Machine-learning estimates

Calculations on Hf2PtN (Cmcm, No. 63) with ML-r2SCAN meta-GGA yield a unscreened plasma energy of free electrons of 4.27 eV.

With ML-r2SCAN meta-GGA, we obtain for CaPtAl2 (Cmcm, No. 63) a unscreened plasma energy of free electrons of 4.75 eV.